Estimates for ideal, clean interfaces

formula	functional	W$_{sep}$ [J/m²]
hexagonal CaIn$_2$P$_2$(0001) on a β-PbF$_2$(111) substrate	surrogate r²SCAN+rVV10	0.48